Surrogate-model predictions

According to ML-r2SCAN+rVV10, I4/mcm Fe2B(211) on P63/mmc Tc(0001) has a work of separation of 5.05 J/m². According to ML-r2SCAN+rVV10, Cmcm VB(010)/Pmn2₁ Cu₂CdSiS₄(010) (remark: this method failed a lab check: work of separation) has a work of separation of 2.22 J/m². At the ML-r2SCAN+rVV10 level, Pm-3m TiRu(111)/F-43m GaN(110) (remark: this method failed a lab check: work of separation) shows a work of separation of 3.03 J/m². According to ML-r2SCAN+rVV10, Cmce CoGe₂(110)/Fm-3m GeTe(110) (remark: this method failed a lab check: work of separation) has a work of separation of 1.45 J/m². According to ML-r2SCAN+rVV10, I4/mcm W₅Si₃(110)/Fm-3m Pd(110) has a work of separation of 4.39 J/m². According to ML-r2SCAN+rVV10, I4/mcm Mo₅Ge₃(100)/I4₁md NbP(103) has a work of separation of 2.28 J/m². At the ML-r2SCAN+rVV10 level, P6₃/m Nb₃S₄(10-10)/Pbca ZnAs(010) (remark: this method failed a lab check: work of separation) shows a work of separation of 1.33 J/m². According to ML-r2SCAN+rVV10, Pm-3m VIr3(111) on Fd-3m Ti2C(111) has a work of separation of 5.88 J/m². According to ML-r2SCAN+rVV10, Pm-3m MgAg(110)/Cmcm ScGe(001) has a work of separation of 1.56 J/m². According to ML-r2SCAN+rVV10, P-62m TaN(10-11)/Pnnm NiSb₂(010) has a work of separation of 1.75 J/m². At the ML-r2SCAN+rVV10 level, Pnma Ca₂Sn(001)/R-3m NaYS₂(0001) shows a work of separation of 0.62 J/m². According to ML-r2SCAN+rVV10, Pm-3m LaCd(111)/C2/m In₂Si₂O₇(110) (remark: this method failed a lab check: work of separation) has a work of separation of 2.27 J/m². At the ML-r2SCAN+rVV10 level, V(110) on PbWO4(001) (scheelite structure) (remark: this method failed a lab check: a work of adhesion's change between two substrates) shows a work of separation of 2.58 J/m². At the ML-r2SCAN+rVV10 level, P-6m2 MoP(10-10)/I-4 Cu₂ZnSnSe₄(100) (remark: this method failed a lab check: work of separation) shows a work of separation of 0.84 J/m². According to ML-r2SCAN+rVV10, Ibam Ba₂ZnSb₂(011)/P-62m NaO(10-10) has a work of separation of 0.81 J/m². According to ML-r2SCAN+rVV10, Pm-3m Fe₄N(100)/P-3m1 Ti₂O(01-11) has a work of separation of 3.92 J/m². According to ML-r2SCAN+rVV10, Fd-3m ScNi₂(100)/Fm-3m RbCl(100) (remark: this method failed a lab check: work of separation) has a work of separation of 0.88 J/m². At the ML-r2SCAN+rVV10 level, Cc Cu₂SnS₃(010)/Cc Cu₂GeS₃(010) shows a work of separation of 1.28 J/m². According to ML-r2SCAN+rVV10, Im-3m Mo(100)/Pm-3m NbRh₃(110) has a work of separation of 5.15 J/m². According to ML-r2SCAN+rVV10, InTaO₄(−111) (wolframite type) with an Os(0001) overlayer (remark: this method failed a lab check: a work of adhesion's change between two substrates) has a work of separation of 1.55 J/m². According to ML-r2SCAN+rVV10, P4/nmm ZrS(001)/P-6m2 TaN(10-10) has a work of separation of 1.67 J/m². According to ML-r2SCAN+rVV10, C2 Ni₅Ge₃(100)/Cmcm BaZnOS(110) (remark: this method failed a lab check: work of separation) has a work of separation of 1.83 J/m². At the ML-r2SCAN+rVV10 level, R-3m RbTmS₂(10-14)/C2/c SnNb₂O₆(100) shows a work of separation of 0.42 J/m². At the ML-r2SCAN+rVV10 level, P6₃/mcm Hf₅Al₃N(10-11)/Fm-3m Fe₃Al(110) shows a work of separation of 3.31 J/m².